Estimates for ideal, clean interfaces

With surrogate r²SCAN+rVV10, we obtain for Mo(110) on a BeTe(111)B substrate (remark: this method failed a lab check: work of separation) a work of separation of 1.84 J/m².
Calculations on Sc3InN(100) on a TiSi2(010) [Cmcm] substrate with surrogate r²SCAN+rVV10 yield a work of separation of 2.81 J/m².
With surrogate r²SCAN+rVV10, we obtain for Zr5Ge3(10-10) on a ZrW2(100) substrate a work of separation of 4.59 J/m².
Calculations on β-Co(110) on an IrSi(010) substrate with surrogate r²SCAN+rVV10 yield a work of separation of 3.61 J/m².